Estimates, from a fitted model

Columns: ML-estimated band gap [eV]; ML-estimated coefficient of thermal conductivity [W/(cm K)]; ML-estimated melting point [kelvins]; ML-estimated Debye temperature [K]; ML-estimated bulk modulus K [GPa]
Cs2PbBr1.2Cl4.8: 2.83 0.00494 696 120 10.7
Ge2Bi2Te2Se3: 0.45 0.0057 871 179 44.5
HgB2C2: 1.72 0.274 1522 417 97
Cs0.25K0.75Cl (Fm-3m): 8.19 0.0232 978 195 17.3
K2TiTl2S4: 2.20 0.0060 992 170 21.6
Al0.84In0.16N (P63mc): 4.47 0.162 2348 758 186
LaSb0.9Ta0.1Se2O: 0.89 0.0121 1332 209 57
BaFe2S2.92O0.08: 0.23 0.0154 1421 247 42.3
Lu0.23Yb0.77VO4: 3.70 0.0404 2068 422 144
KFe3F10: 3.70 0.0278 1006 370 43.4
Ca3GdCoTe6: 0.63 0.0067 1369 204 43.0
SrYAgTe3: 1.52 0.0092 1428 185 39.6
Bi0.2BrO2PbPr0.8: 2.92 0.0083 1353 209 55
Ga2CdTe5Ag2: 1.19 0.0096 1022 170 39.1
Cs2Cd3Se4: 2.66 0.0065 1206 148 22.7
Si2SeS3: 2.98 0.0470 905 196 14.1
Ca2GdO4: 4.74 0.0280 2140 438 111
Cd0.96Zn0.04S: 2.46 0.085 1623 219 61
Cs2Ga2Sb2S9: 2.54 0.0084 951 188 18.3
Rb3Ba2NaSe5: 2.34 0.0055 1196 166 23.5
Ta0.5Hf0.6N0.4O1.5: 1.78 0.0479 2409 414 230
Er0.96Y0.04V2BiO8: 2.65 0.0222 1535 353 116
Sr2PdO4: 1.26 0.0283 1715 411 122
Sr2Ru0.94Rh0.06S4: 0.75 0.0131 1413 270 60
Gd2Cu0.9Mn0.1O4: 1.52 0.060 1943 383 143
SrNdAsO: 1.69 0.0250 2055 292 72
AlNb4O8: 0.74 0.0431 2062 562 199
CuIn0.53Ga0.47Se2: 1.27 0.0379 1246 240 60
Mg4As3: 1.74 0.0281 1558 324 51
BaLiB5O9: 5.64 0.0244 1144 432 43.1
Tl0.99Ag0.01Cr5S8: 0.99 0.0179 1551 318 69
K2Ag3Sb3O7: 2.70 0.0109 882 207 32.3